Estimates, from a fitted model

Columns: ML-estimated room-temperature thermal conductivity [W/(m K)]; ML-estimated Debye temperature [K]; ML-estimated energy of formation [eV/atom]
barium vanadium sulfide (Ba3V2S8): 0.82 230 -1.6
cesium potassium gadolinium sulfide (Cs0.7K0.3GdS2): 1.61 240 -2.1
ZrTeH2O6: 4.03 510 -1.9
Ga0.68La1.32Si2O7: 2.14 480 -3.3
potassium lanthanum titanium sulfide (KLaTi2S6): 0.73 280 -1.8
zirconium germanide (ZrGe): 16.2 420 -0.9
Rb(RhP)2: 16.4 270 -0.8
potassium sodium zirconium oxide (K2Na14Zr3O14): 2.03 450 -2.3